# A fitted model's guesses for real and hypothetical materials (not simulated directly)

ML-DFT-r2SCAN gives Ba in Cu at 750 K a free energy of grain boundary segregation of -2.28 eV. ML-DFT-r2SCAN gives Mo dissolved in Al at 800 K a free energy of grain boundary segregation of -0.33 eV. ML-DFT-r2SCAN predicts that Ti dissolved in Cu at 800 K has a free energy of grain boundary segregation of -0.42 eV. ML-DFT-r2SCAN gives P dissolved in Ir at 900 K a free energy of grain boundary segregation of -1.74 eV. ML-DFT-r2SCAN gives Hg dissolved in Ni at 500 K a free energy of grain boundary segregation of -0.81 eV. ML-DFT-r2SCAN predicts that K dissolved in Rh at 450 K has a free energy of grain boundary segregation of -1.76 eV. ML-DFT-r2SCAN gives Li dissolved in Ta at 800 K a free energy of grain boundary segregation of -0.89 eV. ML-DFT-r2SCAN predicts that Ga dissolved in Al at 750 K has a free energy of grain boundary segregation of -0.24 eV. ML-DFT-r2SCAN predicts that C in hcp Co at 650 K has a free energy of grain boundary segregation of -0.55 eV. ML-DFT-r2SCAN predicts that Ga dissolved in Cu at 500 K has a free energy of grain boundary segregation of -0.23 eV. ML-DFT-r2SCAN gives Hg dissolved in Rh at 650 K a free energy of grain boundary segregation of -0.70 eV. ML-DFT-r2SCAN gives F dissolved in Ti at 750 K a free energy of grain boundary segregation of -0.16 eV. ML-DFT-r2SCAN predicts that Cl dissolved in Mo at 900 K has a free energy of grain boundary segregation of -2.19 eV. ML-DFT-r2SCAN gives Ti dissolved in Ru at 450 K a free energy of grain boundary segregation of -0.28 eV. ML-DFT-r2SCAN predicts that Mo dissolved in Al at 450 K has a free energy of grain boundary segregation of -0.36 eV. ML-DFT-r2SCAN gives Au in Ti at 600 K a free energy of grain boundary segregation of -0.34 eV. ML-DFT-r2SCAN predicts that Li dissolved in Pd at 900 K has a free energy of grain boundary segregation of 0.00 eV. ML-DFT-r2SCAN predicts that Zn in Au at 600 K has a free energy of grain boundary segregation of -0.19 eV. ML-DFT-r2SCAN gives Cl dissolved in Al at 400 K a free energy of grain boundary segregation of -1.40 eV. ML-DFT-r2SCAN gives Al in Ru at 500 K a free energy of grain boundary segregation of -0.37 eV. ML-DFT-r2SCAN gives Au dissolved in Cu at 550 K a free energy of grain boundary segregation of -0.33 eV. ML-DFT-r2SCAN predicts that O dissolved in Al at 700 K has a free energy of grain boundary segregation of -0.31 eV. ML-DFT-r2SCAN gives In in Ti at 450 K a free energy of grain boundary segregation of -0.24 eV. ML-DFT-r2SCAN gives H dissolved in Mo at 800 K a free energy of grain boundary segregation of -0.81 eV. ML-DFT-r2SCAN predicts that La dissolved in Co at 400 K has a free energy of grain boundary segregation of -1.97 eV. ML-DFT-r2SCAN gives Tl in an hcp Co matrix (T = 600 K) a free energy of grain boundary segregation of -0.83 eV. ML-DFT-r2SCAN predicts that Pt in Au at 600 K has a free energy of grain boundary segregation of -0.06 eV. ML-DFT-r2SCAN predicts that As dissolved in Al at 900 K has a free energy of grain boundary segregation of -0.46 eV. ML-DFT-r2SCAN predicts that Sb dissolved in Rh at 400 K has a free energy of grain boundary segregation of -0.72 eV. ML-DFT-r2SCAN predicts that Ba dissolved in Al at 850 K has a free energy of grain boundary segregation of -2.20 eV. ML-DFT-r2SCAN predicts that Sn in Ti at 450 K has a free energy of grain boundary segregation of -0.24 eV. ML-DFT-r2SCAN gives As in Cu at 800 K a free energy of grain boundary segregation of -0.58 eV.